Surrogate-model predictions

surrogate HSE06 gives tungsten in place of one gallium atom next to a Zn_Ga substitution in zinc-blende GaSb a binding energy (positive if they attract) (W_Ga(+1) + Zn_Ga(-1) → W_Ga–Zn_Ga(0)) of 0.23 eV.